Estimates, from a fitted model

ML-estimated lattice component of the thermal conductivity [W/(m K)]:
DyFeSb3, 1.75
barium lithium telluride BaLi2Te2, 2.12
tin platinum selenide SnPtSe4, 6.7
Ge2AsInSe5 (P-3m1), 1.16
AgBTe2, 1.64
silver aluminum germanide AgAlGe, 3.01
hafnium potassium sulfide HfK4S4, 0.96
calcium beryllium antimonide CaBe2Sb2, 7.5
KHg0.92Ru0.08As, 0.57
AlPSe4, 2.15
LiYb2Al4Rh3, 6.0
tantalum cobalt germanide TaCoGe, 13.6
europium copper sulfide EuCuS, 2.52
zinc silver tin telluride ZnAg2SnTe4, 1.06
BeNiAs (Pnma), 6.2
lithium lead sulfide LiPbS2, 1.32